film of SrZrO3 (001) (Pnma) on LaYO3 (100) (Pnma)
functional: ML-r2SCAN+rVV10 with HSE06 band edges
valence band offset ΔE_v (positive if lower in LaYO3): -0.29 eV

film of MoSe2 (0001) (P63/mmc) on HfO2 (100) (P42/nmc), fit 2
functional: ML-r2SCAN+rVV10 with HSE06 band edges
valence band offset ΔE_v (positive if lower in HfO2): 1.68 eV

P2/c MgWO4(010) on P213 RuSi(100)
functional: ML-r2SCAN+rVV10 with HSE06 band edges
valence band offset ΔE_v (positive if lower in RuSi): -3.73 eV

film of Bi2GeO5 (110) (Cmc21) on BN (0001) (P63/mmc)
functional: ML-r2SCAN+rVV10 with HSE06 band edges
valence band offset ΔE_v (positive if lower in BN): 0.45 eV